Compound; Theory; Schottky barrier height for electrons [eV]
γ-LiAlO2-structured lithium aluminate (100)/lead(111) interface; ML-r2SCAN+rVV10 with HSE06 band edges; 2.32
spinel-structured magnesium gallate (001)/palladium(001) interface; ML-r2SCAN+rVV10 with HSE06 band edges; 1.99
X2 oxyorthosilicate-structured yttrium orthosilicate (001)/lead(111) interface; ML-r2SCAN+rVV10 with HSE06 band edges; 3.17
scheelite-structured YLF(101)/CuAu(101) interface; ML-r2SCAN+rVV10 with HSE06 band edges; 4.54
Os(0001) on SnO2(100) (rutile structure); ML-r2SCAN+rVV10 with HSE06 band edges; 0.17
valentinite-structured antimony trioxide (100)/bismuth(0001) interface; ML-r2SCAN+rVV10 with HSE06 band edges; 1.35
CuZn(110) on Al2O3(100) (β-gallia structure); ML-r2SCAN+rVV10 with HSE06 band edges; 3.01
Pb(111) on YOF(0001) (rhombohedral oxyfluoride structure); ML-r2SCAN+rVV10 with HSE06 band edges; 2.81
rock salt-structured calcium oxide (110)/vanadium(110) interface; ML-r2SCAN+rVV10 with HSE06 band edges; 1.17
rock salt-structured lithium chloride (001)/iridium(001) interface; ML-r2SCAN+rVV10 with HSE06 band edges; 4.24
thortveitite-structured yttrium disilicate (110)/nickel(111) interface; ML-r2SCAN+rVV10 with HSE06 band edges; 2.59
wurtzite-structured beryllium oxide (11−20)/silver(001) interface; ML-r2SCAN+rVV10 with HSE06 band edges; 4.81
Cu(111) on BaF2(110) (fluorite structure); ML-r2SCAN+rVV10 with HSE06 band edges; 4.08
calcite-structured calcium carbonate (10−14)/tungsten(110) interface; ML-r2SCAN+rVV10 with HSE06 band edges; 3.24
scheelite-structured calcium molybdate (112)/gold(001) interface; ML-r2SCAN+rVV10 with HSE06 band edges; 1.25
CuAu(101) on Y2Si2O7(111) (thortveitite structure); ML-r2SCAN+rVV10 with HSE06 band edges; 2.89